Properties predicted by machine learning (not calculations).

## Bi₂U₂Rb₄Cs₄S₁₁ (No. 12)
ML-r²SCAN+rVV10 results
hole mass: 17.2 m_e

## Ba₂SeO (No. 166), substitutional N impurity at the Se site
ML-DFT-HSE06 results
remark: further charges may be stable
transition level above valence band (0/-1): 1.92 eV

## Mo₆SnHf₂O₁₂ (No. 6), neutral missing O atom, O-rich limit
ML-r²SCAN+U results
formation energy: 4.78 eV

## amorphous Ge17Sb9Al11Se63
an ML model of a learned potential results
density: 4.28 g/cm³